{"formula": "GaBrF", "sg": "C2/m, monoclinic", "xc": "ML-r2SCAN+rVV10", "speed of sound (transverse waves) [km s⁻¹]": 1.6}
{"formula": "Ba6Sc2NiSn9Rh8", "sg": "P-42m, tetragonal", "xc": "ML-r²SCAN", "speed of sound (transverse waves) [km s⁻¹]": 1.8}
{"formula": "Zr3PdS", "sg": "Cmcm, orthorhombic", "xc": "ML-r²SCAN", "speed of sound (transverse waves) [km s⁻¹]": 2.7}
{"formula": "LiHgInF6", "sg": "P4_2nm, tetragonal", "xc": "ML-r²SCAN", "speed of sound (transverse waves) [km s⁻¹]": 1.9}
{"formula": "NiGe2O6", "sg": "P-31m, trigonal", "xc": "ML-r2SCAN+U", "speed of sound (transverse waves) [km s⁻¹]": 4.7}
{"formula": "NaIn(CN2)2", "sg": "Pbcn, orthorhombic", "xc": "ML-r²SCAN", "speed of sound (transverse waves) [km s⁻¹]": 2.6}
{"formula": "Mg4Al2S6O25", "sg": "P-3, trigonal", "xc": "ML-r²SCAN", "speed of sound (transverse waves) [km s⁻¹]": 4.3}
{"formula": "LiCo2SbO6", "sg": "P1, triclinic", "xc": "ML-r2SCAN+U", "speed of sound (transverse waves) [km s⁻¹]": 4.0}
{"formula": "zinc selenate (ZnSeO4)", "sg": "P2_1/c, monoclinic", "xc": "ML-r²SCAN", "speed of sound (transverse waves) [km s⁻¹]": 2.8}
{"formula": "ZrSn2Te2Se4", "sg": "Pmn2_1, orthorhombic", "xc": "ML-r2SCAN+rVV10", "speed of sound (transverse waves) [km s⁻¹]": 1.6}
{"formula": "Ca6Sb2AsP", "sg": "P21/c", "xc": "ML-r2SCAN+rVV10", "speed of sound (transverse waves) [km s⁻¹]": 2.5}
{"formula": "Sr3Mg2Cu2Sb4", "sg": "P-3m1, trigonal", "xc": "ML-r2SCAN+rVV10", "speed of sound (transverse waves) [km s⁻¹]": 2.6}
{"formula": "Sr2Sn2S5", "sg": "P2_1/c, monoclinic", "xc": "ML-r²SCAN", "speed of sound (transverse waves) [km s⁻¹]": 2.2}
{"formula": "Ba4Ca4Ge2Sb4O5", "sg": "P-1, triclinic", "xc": "ML-r2SCAN+rVV10", "speed of sound (transverse waves) [km s⁻¹]": 2.4}
{"formula": "Ti2S", "sg": "I4_1/amd, tetragonal", "xc": "ML-r²SCAN", "speed of sound (transverse waves) [km s⁻¹]": 4.1}
{"formula": "ordered GaAsRu2Se3.5S3.5", "sg": "Cmcm, orthorhombic", "xc": "ML-r2SCAN+rVV10", "speed of sound (transverse waves) [km s⁻¹]": 2.4}
{"formula": "BaCoAl2", "sg": "Cmcm, orthorhombic", "xc": "ML-r²SCAN", "speed of sound (transverse waves) [km s⁻¹]": 2.7}
{"formula": "Ta3Nb4Au2", "sg": "C2/m, monoclinic", "xc": "ML-r²SCAN", "speed of sound (transverse waves) [km s⁻¹]": 2.0}
{"formula": "CaLa8Ir4", "sg": "C2/m, monoclinic", "xc": "ML-r²SCAN", "speed of sound (transverse waves) [km s⁻¹]": 1.3}
{"formula": "Cs5SiO4(OH)", "sg": "C2/m, monoclinic", "xc": "ML-r²SCAN", "speed of sound (transverse waves) [km s⁻¹]": 1.5}
{"formula": "Ta4CoB", "sg": "P4/mcc, tetragonal", "xc": "ML-r²SCAN", "speed of sound (transverse waves) [km s⁻¹]": 2.9}
{"formula": "Y4Ti4AgSn3", "sg": "Cccm, orthorhombic", "xc": "ML-r²SCAN", "speed of sound (transverse waves) [km s⁻¹]": 2.7}
{"formula": "TaCo2Zn", "sg": "Fm-3m", "xc": "ML-r²SCAN", "speed of sound (transverse waves) [km s⁻¹]": 3.0}
{"formula": "Nb4Al8Cr7Ru4", "sg": "Pnma, orthorhombic", "xc": "ML-r²SCAN", "speed of sound (transverse waves) [km s⁻¹]": 3.7}